# Output of a DFT surrogate for possibly hypothetical materials

At the ML-r2SCAN level, LiY3Ag2F12 (P3) shows a hole effective mass of 26.1 m_e.
At the ML-r2SCAN level, Ra2AcOsO6 (R3) shows a formation energy of -2.57 eV atom⁻¹.
According to ML-r2SCAN, non-crystalline Zr–La–Ta–Hf–O (12.8 at.% Zr, 9.4 at.% La, 7.4 at.% Ta, 4 at.% Hf and 66.3 at.% O) (remark: a learned potential made the glass) has a zero-frequency dielectric constant of 22.7.
At the ML-PBEsol level, AsBa2Pd2 (C2/m) shows an intrinsic resistivity at 300 K of 94 micro-ohm cm.
According to ML-r2SCAN, BiF5Sn (Cc) has a rigidity modulus of 14.6 GPa.
At the ML-r2SCAN level, S dissolved in Rh at 400 K shows a grain boundary segregation free energy of -1.62 eV.
At the ML-r2SCANh level, AsH2O6PTl2 (P-1) (remark: without LO-TO splitting) shows a highest phonon wavenumber at q = 0 (without LO–TO splitting) of 3037 cm-1.
At the ML-RPBE level, the (40-1) surface of In3Bi2S2 (C2/m) shows an Ead of Cl using RPBE of -0.60 eV.
At the ML-HSEsol level, Ga2Ra3Sb4 (Pnma) shows an εs of 18.9.
According to ML-r2SCAN+rVV10, Ca3YSb3 (P213) has a hole effective mass of 0.293 m_e.
According to ML-r2SCAN+rVV10, a Pb3S4Sr(112) slab (P4/mmm) has a surface energy γ of 0.47 J/m2.
At the ML-r2SCAN level, AgC2O6Sr (C2/c) shows an electron effective mass m* of 5.2 m_e.
At the ML-r2SCAN and HSE06 level, O7ReZr3 (C2221) shows an εs of 23.0.
According to ML-HSE06, Ba2F35Fe15O6Ti2 (P3221) has an electronic part of the relative permittivity (εel) of 2.99.
At the ML-r2SCAN level, a B2CeRu(210) slab (Pnma) shows a surface energy γ of 1.94 J/m2.
According to ML-r2SCAN with HSE06's shift, non-crystalline LuGeSbSe (atomic ratio Lu:Ge:Sb:Se = 55:16:18:11) (remark: a learned potential made the glass; this method failed a lab check) has an estimated optical gap E_opt from Tauc extrapolation of 2.07 eV.
At the ML-r2SCAN with HSE06 band edges level, O vacancy in Sc3AlO6 (R-3) (remark: further charges may be stable) shows a donor level (1+/0) above Ev of 4.14 eV.
At the ML-r2SCAN level, CrSiTe2N2 (Cmm2) shows an intrinsic resistivity at 300 K of 49 micro-ohm cm.
According to ML-r2SCAN with HSE06 band edges, Hf5Si3 on Ga2AsP(001) (remark: this method failed a lab check) has an n-type barrier height of 0.97 eV.
According to ML-r2SCAN, neodymium oxytungstate (Nd2WO6) (C2/c) has an electronic part of the relative permittivity at the r²SCAN level of 4.36.
According to ML-HSE06, the (100) surface of Sc(P2S6)2 (I41/a) (from the bulk band edges) has an ionization energy of 6.74 eV.
At the ML-r2SCAN level, NSZr2 (P63/mmc) shows a K0 of 184 GPa.
According to ML-PBEsol, a CoSi2Tm(001) slab (Cmcm) has a surface energy γ of 1.68 J/m2.
At the ML-r2SCAN+U level, Ca6EuMn5O15 (P21/c) shows a rigidity modulus of 71 GPa.
At the ML-r2SCAN level, non-crystalline Si–Y–Ti–La–O (29.73 at.% Si, 2.03 at.% Y, 1.35 at.% Ti, 0.68 at.% La and 66.22 at.% O) (remark: a learned potential made the glass) shows an estimated Eg (with band tails) of 4.02 eV.
According to ML-r2SCAN, AsCu2Li4P (Pmn21) has a rigidity modulus of 36.1 GPa.
At the ML-r2SCAN level, Ca2NiRh (R3m) shows a formation energy of -0.23 eV atom⁻¹.
According to ML-r2SCAN, Mn2AsTe (Pna21) has a formation energy of -0.39 eV atom⁻¹.
According to an ML model of a learned potential, amorphous Mg60Sb40 oxynitride with 7% N has a mass per unit volume of 4.13 g/cm³.
At the ML-r2SCAN level, C2Hf3P4Zr9 (P-6m2) shows an estimated energy band gap of 0.00 eV.
According to ML-r2SCAN+rVV10, SbAsSe3 (Pnma) has a hole effective mass of 0.69 m_e.
At the ML-r2SCAN+U level, CrF6Rb2 (Fm-3m) shows a hole effective mass of 21.7 m_e.